Estimates for ideal, clean interfaces

ML-estimated r2SCAN+rVV10 run on NiAl(110) deposited on MgWO4(010) (wolframite type) (remark: this method failed a lab check: a work of adhesion's change between two substrates) finished: interfacial work of separation = 0.72 J/m²